Machine-learning estimates, not calculations

monoclinic HfO2 (P21/c), interstitial Cu next to interstitial Cu / ML-estimated HSE06 / complex binding energy (energy cost of separating the pair) for (Cu_{i}-Cu_{i})^0 formed from Cu_{i}^- + Cu_{i}^+: 1.02 eV